Approximate values: calculated results with some random noise added.

Method: approximate r²SCAN; property: single-vacancy formation energy; structure: vacancy-assisted diffusion of substitutional Pd on Ni sites in Ni (nickel); value: 1.39 eV.
If approximate r²SCAN is used for vacancy-assisted diffusion of substitutional Co on Ti sites in hcp titanium (P6$_{3}$/mmc, hexagonal) (remark: The search reached its limit of time before it had tried every likely hop, so a lower path is likelier than usual), the resulting single-vacancy formation energy is 2.45 eV.
If you need the single-vacancy formation energy for vacancy-assisted diffusion of substitutional Mo on Ta sites in bcc tantalum metal (Im$\bar{3}$m, cubic), approximate r²SCAN gives about 2.91 eV.
This section concerns Cr migration by the vacancy mechanism in Cu (Fm-3m, fcc, on Cu's site, paired with a vacancy of Cu), whose single-vacancy formation energy in approximate r²SCAN is about 1.16 eV.
For a system consisting of vacancy-assisted diffusion of substitutional Mn on Al sites in Al (aluminum), the approximate r²SCAN single-vacancy formation energy is about 0.81 eV.
Result for vacancy-assisted diffusion of substitutional Pt on Ni sites in Ni (nickel), approximate r²SCAN level, single-vacancy formation energy: about 1.61 eV.
The approximate r²SCAN prediction for the single-vacancy formation energy of vacancy-assisted diffusion of substitutional Co on Pt sites in Pt (platinum) (remark: In r2SCAN the guest polarises the host, so that the supercell has 24 Bohr magnetons at the lowest form, and 20 at the saddle; The program warned of saddle_point at the lowest form or on the highest hop, so an electronic state may not be the lowest) is about 0.87 eV.
